Machine-learning estimates, not calculations

ML-HSE06 predicts that K occupying one Hf site adjacent to one F atom in place of a host O atom in monoclinic HfO2 in P21/c has a binding energy in the neutral charge state of 5.5 eV.

ML-predicted HSE06 predicts that a nearest-neighbor pair of interstitial oxygen and an aluminum atom occupying a zirconium site in baddeleyite (ZrO2) has a binding energy (positive if they attract) (Al_Zr(-1) + O_i(0) → Al_Zr–O_i(-1)) of 0.55 eV.